Rough figures, taken from calculations and perturbed at random

approximate HSE06 gives the F_O-N_O pair in cubic Y2O3 [Ia-3] a binding energy (positive if they attract) (F_O(-1) + N_O(-1) → F_O–N_O(-2)) of 0.03 eV.

approximate r2SCAN gives As_int with charge +5 in tetragonal SrTiO3 a migration barrier (in all three dimensions) of 1.37 eV.

approximate HSE06 gives Ti replacing a Ga atom beside N replacing an O atom in β-Ga2O3 (remark: N_O–Ti_Ga(+4) may not be converged) a (+4/+2) level measured from the valence band maximum of 0.27 eV.

approximate HSE06 gives Ge on Zr's site next to a vacancy of O in monoclinic ZrO2 a ε(0/-1) above the valence band maximum of 4.05 eV.

approximate HSE06 gives the nearest-neighbour configuration of substitutional Al on the Ge site and an empty O lattice site in hexagonal GeO2 a 0/-1 level relative to the VBM of 3.04 eV.

approximate HSE06 predicts that a complex of Ga occupying one As site and the O-on-As substitution at nearest-neighbour separation in zinc-blende GaAs [F-43m] has a binding energy, neutral complex from neutral partners of 1.2 eV.

approximate r2SCAN gives migration of interstitial K in LaAlO3 [R-3c] (rhombohedral, charge +1) a diffusion barrier (in all three dimensions) of 1.5 eV.

approximate HSE06 gives interstitial C and the Ti_Si substitutional defect on neighbouring sites in 4H-SiC a binding energy (positive if they attract) (Ti_Si(0) + C_i(-2) → Ti_Si–C_i(-2)) of 1.75 eV.

approximate HSE06 gives a single Li atom replacing Ga and the Be_Ga substitutional defect side by side in wurtzite GaN [P63mc] a transition level for -2/-3 relative to the VBM of 1.99 eV.

approximate HSE06 predicts that Zr replacing a La atom beside a Si_La substitution in hexagonal La2O3 (remark: the host may rearrange around Si_La–Zr_La(0)) has an association energy for Si_La(-1) + Zr_La(+1) → Si_La–Zr_La(0) of 0.47 eV.

approximate HSE06 gives the nearest-neighbour configuration of O substituting for C and the S-on-C substitution in C [Fd-3m] (remark: O_C–S_C(-1) has rearranged away from the named sites) a binding energy of the pair in charge state -1 of 6.13 eV.

approximate HSE06 predicts that interstitial H paired with F at a site normally held by O at nearest-neighbour distance in crystalline InGaZnO4, with Ga and Zn ordered in rows has a neutral binding energy of -0.05 eV.

approximate HSE06 gives an interstitial H atom and the O vacancy on neighbouring sites in θ-Al2O3 [C2/m] (remark: the atom fills the vacancy) a ε(+3/+1) referenced to the valence band edge of 2.31 eV.

approximate HSE06 predicts that Ta replacing a Hf atom beside a Sr atom occupying a Hf site in ferroelectric orthorhombic HfO2 has a complex binding energy, Sr_Hf(-2) + Ta_Hf(+1) → Sr_Hf–Ta_Hf(-1) of 0.12 eV.

approximate r2SCAN predicts that the Al interstitial in charge state +1 in ZnSe [F-43m] (zinc-blende) has a migration barrier (in all three dimensions) of 1.13 eV.

approximate HSE06 predicts that a complex of a single Si atom replacing N and the H_i defect at nearest-neighbour separation in β-Si3N4 has a transition level below conduction band (+2/0) of 4.18 eV.

approximate HSE06 predicts that an empty N lattice site as a nearest neighbour of Be substituting for B in h-BN has a pair binding energy for a Fermi level at the valence band's top of 2.68 eV.

approximate HSE06 predicts that a Ge vacancy in zinc-blende SiGe [F-43m] (an ordered alloy) (remark: v_Ge(0) can rearrange into a lower defect; v_Ge(-1) can rearrange into a lower defect) has a 0/-1 charge-state transition energy above the VBM of 0.85 eV.

approximate HSE06 gives a complex of substitutional Zr on the In sublattice and an O interstitial in c-In2O3 a transition level for +2/+1 relative to the VBM of 0.87 eV.

approximate HSE06 gives a Mg vacancy beside Sc substituting for Mg in rock-salt MgO a 0/-1 level, VBM-referenced of 1.01 eV.

approximate HSE06 gives Bi on Si's site next to interstitial N in diamond cubic Si an energy lowering upon pairing, Bi_Si(+1) + N_i(-1) → Bi_Si–N_i(0) of 1.37 eV.

approximate DFT-r2SCAN gives vacancy-mediated vanadium diffusion on the Ti sublattice in TiC (titanium carbide) [#225] (rock-salt) (remark: The search reached its limit of time before it had tried every likely hop, so a lower path is likelier than usual; The C atoms round a vacancy of Ti can bond to each other in many ways, of which a search meets only some) a ΔE_m for 3D migration of 5.11 eV.

approximate r2SCAN predicts that the B_Al–V_Al complex [-3] in AlN (wurtzite) has a migration barrier (within the (0 0 1) plane) of 2.26 eV.

approximate HSE06 predicts that a vacancy left by a missing Zn atom and one Ga atom in place of a host Zn atom on neighbouring sites in wurtzite ZnO [P63mc] has a binding energy for Ga_Zn(+1) + v_Zn(-2) → Ga_Zn–v_Zn(-1) of 1.28 eV.